Output of a DFT surrogate for materials that may not exist.

With an ML model of the study of a defect (r²SCAN, against HSE06's band edges), we obtain for the point defect Brᵢ in AgTiVO₅ in No. 15 (remark: further charges may be stable) an E_f(defect) at EF = (EV + EC)/2 for the most favorable chemical potentials of 3.20 eV.
With an ML model of the study of a defect (r²SCAN, against HSE06's band edges), we obtain for the point defect Hᵢ in ordered Ge₀.₂₅Si₀.₇₅ in No. 115 (remark: further charges may be stable) an E_f(defect) at EF = (EV + EC)/2 for the most favorable chemical potentials of 2.12 eV.
With an ML model of the study of a defect (r²SCAN, against HSE06's band edges), we obtain for the point defect Caᵢ in zinc cyanamide in No. 122 (remark: further charges may be stable) an E_f(defect) at EF = (EV + EC)/2 for the most favorable chemical potentials of 3.02 eV.
With an ML model of the study of a defect (r²SCAN+rVV10, against HSE06's band edges), we obtain for the point defect Na(Ge) in Sc₂GeS₄ in No. 12 (remark: further charges may be stable) an E_f(defect) at EF = (EV + EC)/2 for the most favorable chemical potentials of -0.32 eV.